{"compound": "CaSnO₃/La₀.₅Bi₀.₅Al₀.₂₅Lu₀.₇₅O₃ heterojunction grown on LaAl₀.₂₅In₀.₇₅O₃(001)", "method": "an ML model of a dielectric-dependent hybrid + SOC", "remark": "this method failed a lab check", "electron barrier from the first layer into the second [eV]": 1.03}
{"compound": "BiLuO3/BaTiO3 on LSAT(001)", "method": "an ML model of a dielectric-dependent hybrid + SOC", "remark": "this method failed a lab check", "electron barrier from the first layer into the second [eV]": -1.34}
{"compound": "SrZrₓHf₁₋ₓO₃ (x = 0.75)/LaScO₃ heterojunction grown on Ba₀.₅Pb₀.₅Hf₀.₂₅Sn₀.₇₅O₃(001)", "method": "an ML model of a dielectric-dependent hybrid + SOC", "remark": "this method failed a lab check", "electron barrier from the first layer into the second [eV]": 0.58}
{"compound": "KTa0.5Nb0.5O3/PbHf0.25Ge0.75O3 on SrZrO3(001)", "method": "an ML model of a dielectric-dependent hybrid + SOC", "remark": "this method failed a lab check", "electron barrier from the first layer into the second [eV]": 0.28}
{"compound": "β-Al0.25In0.5Ga1.25O3/β-Al0.25Ga1.75O3 on β-Al1.5In0.25Ga0.25O3(010)", "method": "an ML model of a dielectric-dependent hybrid + SOC", "remark": "this method failed a lab check", "electron barrier from the first layer into the second [eV]": 0.63}
{"compound": "SrTiO₃/PbSnO₃ heterojunction grown on NaNbO₃(001)", "method": "an ML model of a dielectric-dependent hybrid + SOC", "remark": "this method failed a lab check", "electron barrier from the first layer into the second [eV]": 0.09}
{"compound": "KTaₓSb₁₋ₓO₃ (x = 0.5)/BaHfₓTi₁₋ₓO₃ (x = 0.5) heterojunction grown on KNbO₃(001)", "method": "an ML model of a dielectric-dependent hybrid + SOC", "remark": "this method failed a lab check", "electron barrier from the first layer into the second [eV]": -0.23}
{"compound": "La0.5Bi0.5ScO3/SrZr0.25Sn0.75O3 on La0.5Y0.5Al0.25Lu0.75O3(001)", "method": "an ML model of a dielectric-dependent hybrid + SOC", "remark": "this method failed a lab check", "electron barrier from the first layer into the second [eV]": 0.25}
{"compound": "AgTaO₃/YScO₃ heterojunction grown on Ba₀.₅Pb₀.₅Hf₀.₂₅Sn₀.₇₅O₃(001)", "method": "an ML model of a dielectric-dependent hybrid + SOC", "remark": "this method failed a lab check", "electron barrier from the first layer into the second [eV]": 2.49}
{"compound": "β-AlₓIn₁₋ₓGaO₃ (x = 0.5)/β-AlGaO₃ heterojunction grown on β-Al₁.₂₅Ga₀.₇₅O₃(010)", "method": "an ML model of a dielectric-dependent hybrid + SOC", "remark": "this method failed a lab check", "electron barrier from the first layer into the second [eV]": 1.41}
{"compound": "KNbO3/LaAl0.5Lu0.5O3 on K0.5Ag0.5TaO3(001)", "method": "an ML model of a dielectric-dependent hybrid + SOC", "remark": "this method failed a lab check", "electron barrier from the first layer into the second [eV]": 3.80}
{"compound": "BiScO₃/SrₓCa₁₋ₓZrO₃ (x = 0.5) heterojunction grown on KTaO₃(001)", "method": "an ML model of a dielectric-dependent hybrid + SOC", "remark": "this method failed a lab check", "electron barrier from the first layer into the second [eV]": 1.17}
{"compound": "KₓAg₁₋ₓNbO₃ (x = 0.5)/KTaₓSb₁₋ₓO₃ (x = 0.25) heterojunction grown on PbHf₀.₂₅Sn₀.₇₅O₃(001)", "method": "an ML model of a dielectric-dependent hybrid + SOC", "remark": "this method failed a lab check", "electron barrier from the first layer into the second [eV]": -0.77}
{"compound": "β-Al₁.₂₅In₀.₂₅Ga₀.₅O₃/β-(AlₓGa₁₋ₓ)₂O₃ (x = 0.125) heterojunction grown on β-Rh₂O₃(001)", "method": "an ML model of a dielectric-dependent hybrid + SOC", "remark": "this method failed a lab check", "electron barrier from the first layer into the second [eV]": -0.49}
{"compound": "β-Al₁.₂₅In₀.₅Ga₀.₂₅O₃/β-(AlₓIn₁₋ₓ)₂O₃ (x = 0.75) heterojunction grown on β-Ga₂O₃(001)", "method": "an ML model of a dielectric-dependent hybrid + SOC", "remark": "this method failed a lab check", "electron barrier from the first layer into the second [eV]": 0.37}
{"compound": "SrₓPb₁₋ₓTiO₃ (x = 0.5)/Sr₀.₅Ca₀.₅Sn₀.₅Ti₀.₅O₃ heterojunction grown on GdScO₃(001)", "method": "an ML model of a dielectric-dependent hybrid + SOC", "remark": "this method failed a lab check", "electron barrier from the first layer into the second [eV]": 1.11}